{"compound": "tetragonal Co1 Ga2 Mn1 (111)", "space_group": "I4/mmm", "method": "ML-r2SCAN+rVV10", "work function Φ [eV]": 4.38}